| Compound | Space group | System | Functional | Remark | Transition level above valence band (+1/0) [eV] |
|---|---|---|---|---|---|
| GaZr2TaO8 | P-1 | interstitial H | ML-HSE06 | further charges may be stable | 4.4 |
| TiS2 (titanium disulphide) | R-3m, No. 166 | fluorine dopant on a sulfur site (F_S) | ML-HSE06 | further charges may be stable | 0.6 |
| Nb2Pd3Se8 | Pbam, No. 55 | hafnium dopant on a niobium site (Hf_Nb) | ML-r2SCAN with HSE06 band edges | further charges may be stable | 0.1 |
| Ni2Pd3S5 | P42/m, No. 84 | iodine dopant on a sulfur site (I_S) | ML-HSE06 | further charges may be stable | 1.0 |
| Al4C2SeS | I-4 | O on C's site | ML-r2SCAN with HSE06 band edges | further charges may be stable | 2.0 |
| FrAlSiO4 | Pna21 | O vacancy | ML-DD-RSH-CAM | further charges may be stable | 4.5 |
| Ca2ZrSnN4 | P2/c, No. 13 | missing nitrogen atom (V_N) | ML-HSE06 | further charges may be stable | 2.4 |
| V2Cu3Ni3O12 | P-1, No. 2 | interstitial oxygen (O_i) | ML-r2SCAN with HSE06 band edges | further charges may be stable | 0.8 |
| Mg2ZnS3 | Cc | Zn on S's site | ML-r2SCAN with HSE06 band edges | further charges may be stable | 2.5 |
| BaYCuTe3 | Cmcm | I on Te's site | ML-r2SCAN+rVV10 with HSE06 band edges | further charges may be stable | 1.1 |
| BN (boron nitride) | P63/mmc, No. 194 | oxygen dopant on a nitrogen site (O_N) | ML-PBE0 | further charges may be stable | 5.1 |
| Sc3O5 | P1 | Zr on Sc's site | ML-HSE06 | further charges may be stable | 4.1 |
| Mg2SnO4 | P4122 | Ta on Sn's site | ML-r2SCAN with HSE06 band edges | further charges may be stable | 4.4 |
| CuAlO2 (copper aluminum dioxide) | R-3m, No. 166 | titanium dopant on an aluminum site (Ti_Al) | ML-DD-RSH-CAM | further charges may be stable | 2.0 |
| OsSi2P4 | P1, No. 1 | missing osmium atom (V_Os) | ML-r2SCAN with HSE06 band edges | further charges may be stable | 0.6 |
| Sc3InS6 | R3 | Th on S's site | ML-HSE06 | further charges may be stable | 2.3 |